Calculated results with some random noise added

crystal & symmetry & case & theory & remark & result \\
\hline
α-quartz germanium dioxide & - & migration of the Ga interstitial, q = +1 & approximate r2SCAN meta-GGA & The lowest form's or the saddle's largest moves, in the smaller cell and then in HSE06, add up to over 0.8 Å, so HSE06's value is less sure & migration energy barrier along the [0 0 1] direction 1.14 eV \\
Ir (iridium) & - & vacancy-mediated Cr diffusion on the Ir sublattice & approximate r2SCAN meta-GGA & - & three-dimensional migration energy 2.35 eV \\
monoclinic hafnium oxide & - & migration of the Cr interstitial, q = +3, unpaired electrons: 3 & approximate r2SCAN meta-GGA & - & migration energy barrier along the [1 0 1] direction 2.11 eV \\
zircon-type ZrSiO4 & - & migration of the B interstitial, q = +3 & approximate r2SCAN meta-GGA & - & migration energy barrier along the [0 0 1] direction 0.33 eV \\
tetragonal tin monoxide & - & migration of the Si interstitial, q = +2 & approximate r2SCAN meta-GGA & r2SCAN's barrier changed by +0.76 eV from the smaller supercell to the larger, so it may not be converged in the cell's size; The r2SCAN search in 216 sites also met a path whose top is at only about 1.3 eV & (0 0 1) in-plane migration barrier 2.38 eV \\
ZnTe (zinc telluride) & - & vacancy-mediated Cu diffusion on the Zn sublattice, q = -2, unpaired electrons: 1 & approximate r2SCAN meta-GGA & At the lowest form or the saddle a carrier is only weakly bound, and spreads over much of the supercell & three-dimensional migration energy 1.87 eV \\
Sc2O3 & Ia-3 & F migration by the vacancy mechanism, bixbyite, on O's site, paired with a vacancy of O, charge +1 & approximate HSE06 hybrid DFT & At the highest saddle the closed shell isn't the lowest electronic state & three-dimensional migration energy 2.6 eV \\
bixbyite indium oxide & - & migration of the As interstitial, q = +3 & approximate HSE06 hybrid DFT & - & three-dimensional migration energy 1.5 eV \\
GaN (gallium nitride) & - & migration of the S interstitial, q = 0 & approximate r2SCAN meta-GGA & - & (0 0 1) in-plane migration barrier 1.37 eV \\